ML estimates (not first-principles results).

| Compound | Method | Remark | n-type SBH [eV] |
|---|---|---|---|
| monolayer α-In2Se3 (tetrahedral In down) on CoSi2(111) | ML-r2SCAN+rVV10 with HSE06 band edges | this method failed a lab check | 0.76 |
| Ag(110)/ML WSe₂ junction | ML-r2SCAN+rVV10 with HSE06 band edges | this method failed a lab check | 0.49 |
| monolayer WSSe (S side down) on Ca2N | ML-r2SCAN+rVV10 with HSE06 band edges | this method failed a lab check | 0.49 |
| Cu₃Au(111)/ML ZrSe₃ junction | ML-r2SCAN+rVV10 with HSE06 band edges | this method failed a lab check | 0.27 |
| TiSe₂/ML SnS junction | ML-r2SCAN+rVV10 with HSE06 band edges | this method failed a lab check | 1.88 |
| monolayer α-In2Se3 (tetrahedral In down) on IrTe2 | ML-r2SCAN+rVV10 with HSE06 band edges | this method failed a lab check | 0.96 |
| monolayer PtTe2 on Au(100) | ML-r2SCAN+rVV10 with HSE06 band edges | this method failed a lab check | 0.79 |
| monolayer GaTe on 1T-TaSe2 | ML-r2SCAN+rVV10 with HSE06 band edges | this method failed a lab check | 1.27 |
| monolayer MoSSe (Se side down) on Nb2CS2 | ML-r2SCAN+rVV10 with HSE06 band edges | this method failed a lab check | 1.73 |
| Ir(100)/ML PdSe₂ junction | ML-r2SCAN+rVV10 with HSE06 band edges | this method failed a lab check | 1.02 |
| monolayer MoSe2 on CoSi2(110) | ML-r2SCAN+rVV10 with HSE06 band edges | this method failed a lab check | 0.68 |
| monolayer MoSi2N4 on Td-WTe2 | ML-r2SCAN+rVV10 with HSE06 band edges | this method failed a lab check | 0.95 |
| Ti(101̄0)/ML SnS₂ junction | ML-r2SCAN+rVV10 with HSE06 band edges | this method failed a lab check | 0.68 |
| VTe₂/ML GaSe junction | ML-r2SCAN+rVV10 with HSE06 band edges | this method failed a lab check | 1.42 |
| graphite/ML ZrSe₃ junction | ML-r2SCAN+rVV10 with HSE06 band edges | this method failed a lab check | 0.39 |
| Os(101̄0)/ML ZrS₃ junction | ML-r2SCAN+rVV10 with HSE06 band edges | this method failed a lab check | 0.19 |
| TiSe₂/ML BiOCl junction | ML-r2SCAN+rVV10 with HSE06 band edges | this method failed a lab check | 0.79 |
| Ag(110)/ML Bi₂Te₃ junction | ML-r2SCAN+rVV10 with HSE06 band edges | this method failed a lab check | -0.84 |
| monolayer SnSe2 on Al(111) | ML-r2SCAN+rVV10 with HSE06 band edges | this method failed a lab check | 0.43 |
| Nb(110)/ML GaS junction | ML-r2SCAN+rVV10 with HSE06 band edges | this method failed a lab check | 1.51 |
| monolayer phosphorene on NbSe2 | ML-r2SCAN+rVV10 with HSE06 band edges | this method failed a lab check | 1.33 |
| ZrSiSe/ML InSe junction | ML-r2SCAN+rVV10 with HSE06 band edges | this method failed a lab check | 0.83 |
| Ag(100)/ML MoTe₂ junction | ML-r2SCAN+rVV10 with HSE06 band edges | this method failed a lab check | 0.47 |
| monolayer GeS on HfTe2 | ML-r2SCAN+rVV10 with HSE06 band edges | this method failed a lab check | 1.72 |
| monolayer Sb2Te3 on TaN(110) | ML-r2SCAN+rVV10 with HSE06 band edges | this method failed a lab check | -0.16 |
| graphite/ML SnSe junction | ML-r2SCAN+rVV10 with HSE06 band edges | this method failed a lab check | 1.34 |
| Rh(100)/ML Bi₂Se₃ junction | ML-r2SCAN+rVV10 with HSE06 band edges | this method failed a lab check | -0.53 |
| TiTe₂/ML PtSe₂ junction | ML-r2SCAN+rVV10 with HSE06 band edges | this method failed a lab check | 0.89 |
| ZrC(100)/ML GeSe junction | ML-r2SCAN+rVV10 with HSE06 band edges | this method failed a lab check | 1.08 |
| Mo(110)/ML SnO junction | ML-r2SCAN+rVV10 with HSE06 band edges | this method failed a lab check | 1.77 |
| Sb(011̄2)/ML PdSe₂ junction | ML-r2SCAN+rVV10 with HSE06 band edges | this method failed a lab check | 0.74 |
| HfN(100)/ML MoSSe (Se side down) junction | ML-r2SCAN+rVV10 with HSE06 band edges | this method failed a lab check | 0.40 |